ML estimates for known or invented materials (not calculations)

Pd$_{5}$As$_{3}$ (C2)
functional: ML-r²SCAN
stiffness coefficient c$_{11}$: 172 GPa